ML estimates for known or invented materials (not simulated directly)

compound, space group, system, theory, result
PrScGeSi₂ (010), Cmcm, -, ML-RPBE, ΔE_C (RPBE) 2.9 eV
La8RuGe2, C2/m, (20-1) surface, ML-r2SCAN meta-GGA, r2SCAN-calculated oxygen adsorption energy ΔE_O -3.4 eV
Y₂Sc₂Zr₃ (311̄), C2/m, -, ML-RPBE, ΔE_N (RPBE) -3.0 eV
Mg2Cd3Se5, Cmc21, (210) surface, "ML-BEEF-vdW, on RPBE's structures", adsorption energy ΔE_H calculated with the BEEF-vdW functional 1.5 eV
Tm₂Mn₅Al₁₂Ga₅Hg (010), Cmmm, -, ML-r2SCAN meta-GGA, r2SCAN-calculated hydrogen adsorption energy ΔE_H -0.2 eV
Ta12AgSi3, Pmmm, (001) surface, an ML model of the study of adsorption in HSE06 (starting from r²SCAN's structures), fluorine adsorption energy calculated with the HSE06 hybrid functional -2.1 eV
Sr₃CuIn₃ (001), C2/m, -, ML-RPBE, ΔE_H (RPBE) -0.3 eV
ZnH4As2O8, I-42d, (100) surface, an ML model of the study of adsorption in HSE06+D4 (starting from r²SCAN's structures), adsorption energy ΔE_H calculated with HSE06+D4 0.3 eV
HoPt₆Zn₆ (001), Immm, -, an ML model of the study of adsorption in HSE06 (starting from r²SCAN's structures), HSE06 adsorption energy of CO -1.3 eV
SnTe₂Os₂ (011̄), P1, -, ML-RPBE, DFT-RPBE OOH adsorption energy 3.5 eV
NbPd₁₄Zn (114), P4/mmm, -, ML-RPBE, DFT-RPBE CO adsorption energy -1.6 eV
BaIr₆O₁₂ (100), P4/n, -, an ML model of the study of adsorption in HSE06 (starting from r²SCAN's structures), chlorine adsorption energy calculated with the HSE06 hybrid functional -0.9 eV
Nd8O9Se3, P21/m, (001) surface, ML-RPBE, DFT-RPBE OH adsorption energy 0.8 eV
W₃Zn₂Al₅ (112̄0), R3̄m, -, ML-RPBE, ΔE_H (RPBE) -0.5 eV
Sc₇Pd₅Se₈S₃ (111), F4̄3m, -, ML-RPBE, ΔE_N (RPBE) 0.9 eV
Mn2SnO4, Imma, (010) surface, an ML model of the study of adsorption in HSE06 (starting from r²SCAN's structures), HSE06 adsorption energy of OH 0.0 eV